Surrogate-model predictions for real and hypothetical materials (not calculations)

Crystal  Symmetry  Functional  Result
Sc6Sb4As3P4S  C2/m  ML-r2SCAN+rVV10  unscreened plasma frequency 3.56 eV
δ-gallia (110)  -  ML-r2SCAN+rVV10  ionisation energy 7.07 eV